Approximate values: calculated results with some random noise added.

In approximate r2SCAN, the VBM of In₀.₅Al₀.₅As relative to In₀.₅Ga₀.₅As associated with the interface between In₀.₅Al₀.₅As and the In₀.₅Ga₀.₅As(001) substrate is about -0.2 eV.
According to approximate HSE06, the VBM of Si₀.₇₅Ge₀.₂₅ relative to Si for the Si₀.₇₅Ge₀.₂₅/Si(110) heterointerface (remark: the alloy is an ordered stand-in) equals about 0.3 eV.
The VBM of In₀.₅Al₀.₅As relative to In₀.₅Ga₀.₅As obtained with approximate r2SCAN for the interface of In0.5Al0.5As on In0.5Ga0.5As(001) is about -0.21 eV.
If approximate HSE06 is used for the interface between InAs and the GaSb(001) substrate, the resulting VBM of InAs relative to GaSb is about -0.53 eV.
Method: approximate HSE06; property: VBM of In₀.₅Al₀.₅As relative to In₀.₅Ga₀.₅As; structure: the interface between In₀.₅Al₀.₅As and the In₀.₅Ga₀.₅As(001) substrate; value: about -0.24 eV.
Estimated VBM of Ge relative to Si for the Ge/Si(110) interface (approximate HSE06): 1.00 eV.
For reference, the approximate r2SCAN VBM of In₀.₂₅Ga₀.₇₅N relative to GaN for the interface between In₀.₂₅Ga₀.₇₅N and the GaN(0001) substrate is about 0.22 eV.
The approximate HSE06 VBM of AlAs relative to GaAs for the interface of AlAs on GaAs(001) is -0.4 eV.
Entry for the interface between Al₀.₂₅Ga₀.₇₅As and the GaAs(001) substrate: approximate r2SCAN VBM of Al₀.₂₅Ga₀.₇₅As relative to GaAs = about -0.08 eV.
Checked the approximate r2SCAN VBM of GaP relative to Si for the GaP/Si(001) heterointerface and got about -0.7 eV.
Method: approximate r2SCAN; property: VBM of In₀.₅Ga₀.₅As relative to InP; structure: the interface between In₀.₅Ga₀.₅As and the InP(001) substrate; value: about 0.40 eV.
